Surrogate-model predictions

m-HfO2, Hf_i-O_i associate; ML-HSE06; binding energy (positive if they attract) (Hf_i(-1) + O_i(-2) → Hf_i–O_i(-3)): 0.15 eV
wurtzite GaN (P63mc), Y on Ga's site next to interstitial Co; surrogate HSE06; binding energy (positive if they attract) (Fermi level at mid-gap): 0.23 eV
alpha-quartz SiO2 (P3221), I on O's site next to interstitial H; ML-HSE06; binding energy (positive if they attract) (I_O(0) + H_i(-1) → I_O–H_i(-1)): 0.75 eV
diamond cubic Si (Fd-3m), Au on Si's site next to Au on Si's site; surrogate HSE06; binding energy (positive if they attract) (Au_Si(0) + Au_Si(+1) → Au_Si–Au_Si(+1)): 1.45 eV
4H-SiC (P63mc), Pd on C's site next to interstitial F; estimated HSE06; binding energy (positive if they attract) (Pd_C(+1) + F_i(+1) → Pd_C–F_i(+2)): 1.3 eV
theta-Al2O3 (C2/m), B on Al's site next to Ga on O's site; ML-estimated HSE06; binding energy (positive if they attract) (B_Al(0) + Ga_O(0) → B_Al–Ga_O(0)): 1.47 eV
baddeleyite (ZrO2), Nb_Zr-Si_O associate; ML-estimated HSE06; binding energy (positive if they attract) (Fermi level at the conduction band's bottom): 0.11 eV